Surrogate-model predictions

With estimated r2SCAN+rVV10, we obtain for a P-62m TaN(10-11)/I4/mcm Ta2Si(211) stack an interfacial work of separation of 4.1 J/m^2.

Calculations on a Fm-3m La(111)/F-43m YNiBi(110) stack with estimated r2SCAN+rVV10 (remark: this method failed a lab check: work of separation) yield an interfacial work of separation of 2.03 J/m^2.

Calculations on a Pm-3m Ni3Si(110)/I4/mmm Sr3Ti2O7(001) stack with estimated r2SCAN+rVV10 (remark: this method failed a lab check: work of separation) yield an interfacial work of separation of 1.5 J/m^2.

With estimated r2SCAN+rVV10, we obtain for a Cmcm YSi(010)/Im-3m W(110) stack an interfacial work of separation of 2.56 J/m^2.

With estimated r2SCAN+rVV10, we obtain for an I4/m Hf5Te4(110)/Fd-3m LaPt2(110) stack an interfacial work of separation of 1.79 J/m^2.

Calculations on a Fm-3m Co2MnGa(110)/Cmcm Zr3AlN(001) stack with estimated r2SCAN+rVV10 yield an interfacial work of separation of 3.58 J/m^2.

With estimated r2SCAN+rVV10, we obtain for an Im-3m W(110)/Pnnm Pd2B(101) stack an interfacial work of separation of 4.37 J/m^2.

Calculations on I4/m Hf5Te4(110) on P-3m1 Ta2C(01-11) with estimated r2SCAN+rVV10 yield an interfacial work of separation of 1.91 J/m^2.

Calculations on a Pnnm CaBr2(110)/Pmn21 Te2SO7(010) stack with estimated r2SCAN+rVV10 yield an interfacial work of separation of 0.24 J/m^2.

Calculations on AgMg(110) on CaTiO3(001) (orthorhombic perovskite structure) with estimated r2SCAN+rVV10 (remark: this method failed a lab check: a work of adhesion's change between two substrates) yield an interfacial work of separation of 1.09 J/m^2.

With estimated r2SCAN+rVV10, we obtain for an Im-3m W(110)/Fm-3m Ag(110) stack an interfacial work of separation of 2.86 J/m^2.

With estimated r2SCAN+rVV10, we obtain for a P63/mcm Mn5Ge3(10-10)/P6/mmm ZrB2(10-11) stack an interfacial work of separation of 2.79 J/m^2.

With estimated r2SCAN+rVV10, we obtain for R-3m AgScO2(01-12) on P-4m2 CdZnTe2(001) [zincblende (100)] an interfacial work of separation of 0.7 J/m^2.

With estimated r2SCAN+rVV10, we obtain for a P63/mmc Ta4AlC3(0001)/P4/nmm LaSF(001) stack (remark: this method failed a lab check: work of separation) an interfacial work of separation of 1.98 J/m^2.

Calculations on a Pm-3m HfRu(110)/P63mc MoN(10-11) stack with estimated r2SCAN+rVV10 yield an interfacial work of separation of 4.15 J/m^2.

With estimated r2SCAN+rVV10, we obtain for a Pm-3m TiIr3(111)/P3121 GeO2(10-10) stack (remark: this method failed a lab check: work of separation) an interfacial work of separation of 3.36 J/m^2.

With estimated r2SCAN+rVV10, we obtain for an I4/mmm La2BiO2(101)/P4/mbm Hf3Si2(110) stack an interfacial work of separation of 2.55 J/m^2.

Calculations on a R-3m Y2C(0001)/F-43m CdSe(110) stack with estimated r2SCAN+rVV10 (remark: this method failed a lab check: work of separation) yield an interfacial work of separation of 2.01 J/m^2.

Calculations on a P4/nmm BiOCl(001)/Pnnm FeAs2(010) stack with estimated r2SCAN+rVV10 yield an interfacial work of separation of 0.21 J/m^2.

With estimated r2SCAN+rVV10, we obtain for Fm-3m Co(111) on P42/m PdS(001) (remark: this method failed a lab check: work of separation) an interfacial work of separation of 2.6 J/m^2.

With estimated r2SCAN+rVV10, we obtain for R-3m B6P(10-11) on P-1 Mg2V2O7(001) an interfacial work of separation of 2.11 J/m^2.

Calculations on an I4/mmm ZrH2(101)/P63/mmc Hf(0001) stack with estimated r2SCAN+rVV10 yield an interfacial work of separation of 2.88 J/m^2.

With estimated r2SCAN+rVV10, we obtain for TiAl(101) on MgF2(110) (rutile structure) (remark: this method failed a lab check: a work of adhesion's change between two substrates) an interfacial work of separation of 0.68 J/m^2.

With estimated r2SCAN+rVV10, we obtain for an Im-3m Li(110)/P-1 Ca2V2O7(100) stack (remark: this method failed a lab check: work of separation) an interfacial work of separation of 1.71 J/m^2.

Calculations on P-6m2 WC(11-20) on Fd-3m MgCu2(110) with estimated r2SCAN+rVV10 yield an interfacial work of separation of 3.6 J/m^2.

Calculations on a P63/mmc Be(10-11)/I41/a CaMoO4(101) stack with estimated r2SCAN+rVV10 (remark: this method failed a lab check: work of separation) yield an interfacial work of separation of 0.81 J/m^2.

With estimated r2SCAN+rVV10, we obtain for a Pa-3 PdAs2(100)/P-4m2 InGaSb2(112) [zincblende (110)] stack (remark: this method failed a lab check: work of separation) an interfacial work of separation of 1.09 J/m^2.

Calculations on a P21/c As2Se3(010)/R-3m NaInSe2(10-14) stack with estimated r2SCAN+rVV10 yield an interfacial work of separation of 0.34 J/m^2.

With estimated r2SCAN+rVV10, we obtain for P3121 Te(10-10) on Pa-3 PtAs2(100) an interfacial work of separation of 0.9 J/m^2.

With estimated r2SCAN+rVV10, we obtain for Al(001) on Ti-ended Ti2SC(0001) (211 MAX structure) (remark: this method has passed no lab check, and failed one on pairs that react) an interfacial work of separation of 3.91 J/m^2.

Calculations on a Fd-3m Fe3O4(110)/F-43m BAs(110) stack with estimated r2SCAN+rVV10 (remark: this method failed a lab check: work of separation) yield an interfacial work of separation of 1.4 J/m^2.

With estimated r2SCAN+rVV10, we obtain for a P63/mmc K3Sb(10-10)/Cmcm BaPdS2(110) stack an interfacial work of separation of 0.7 J/m^2.